Machine-learning estimates, not calculations

{"formula": "alpha-quartz GeO2", "sg": "P3121", "case": "Mg on Ge's site next to Se on O's site", "xc": "ML-DFT-HSE06", "remark": "shallow levels aren't counted", "(2-/-) thermodynamic transition level above the valence band edge [eV]": 3.95}